Rough figures, taken from calculations and perturbed at random

Calculations on a N_O-Cu_i pair in monoclinic HfO2 (space group P21/c) with approximate HSE06 hybrid DFT yield an E_bind ((N_O–Cu_i) (q = 0) from N_O (q = -1) + Cu_i (q = +1), energy cost of separating the pair) of 0.96 eV.